Mn4GaSb4Rh7 (Fm-3m) | ML-r2SCAN meta-GGA | imaginary part of the interband dielectric function at 0.5 eV: 35
CaHfTiPt₂ (I4̄m2) | ML-r2SCAN meta-GGA | imaginary part of the interband dielectric function at 0.5 eV: 50
Ga2UCu (R-3m) | ML-r2SCAN meta-GGA | imaginary part of the interband dielectric function at 0.5 eV: 58
VCrMgIr (F4̄3m) | ML-r2SCAN meta-GGA | imaginary part of the interband dielectric function at 0.5 eV: 30